Machine-learning estimates, not calculations

According to ML-r²SCAN+rVV10, titanium monoxide (001) [C2/m] on copper aluminum oxide (01-12) [R-3m] (remark: this method failed a lab check: work of separation) has a W_sep of 1.2 J/m².
At the ML-r²SCAN+rVV10 level, YGe (111) [Cmcm] on dititanium nitride (110) [P4_2/mnm] shows a W_sep of 2.7 J/m².
At the ML-r²SCAN+rVV10 level, cobalt distannide (101) [I4/mcm] on tantalum triselenide (001) [P2_1/m] shows a W_sep of 0.6 J/m².
According to ML-r²SCAN+rVV10, zirconia (110) [Fm-3m] on aluminum antimonide (110) [F-43m] has a W_sep of 1.3 J/m².
At the ML-r²SCAN+rVV10 level, tantalum (110) in contact with gallium phosphate (01−12) (remark: this method failed a lab check: a work of adhesion's change between two substrates) shows a W_sep of 2.3 J/m².
According to ML-r²SCAN+rVV10, P63/mmc Cd(10-10) on P-31c Ti3O(10-10) has a W_sep of 2.4 J/m².
According to ML-r²SCAN+rVV10, Zr2InN (0001) [P6_3/mmc] on tantalum diarsenide (10-1) [C2/m] has a W_sep of 3.4 J/m².
According to ML-r²SCAN+rVV10, P63/mmc Tm(0001) on I4/mmm NbGa3(101) has a W_sep of 3.2 J/m².